At the ML-r2SCAN+U+rVV10 level, the (10-10) facet of hexagonal Rb3W2Cl9 (P6_3/mmc) (from the bulk band edges) shows a valence band maximum below the vacuum level of 5.49 eV.
According to ML-r2SCAN meta-GGA, amorphous Al71Hf20Sr9 oxide (remark: a learned potential made the glass) has a static relative permittivity of 10.9.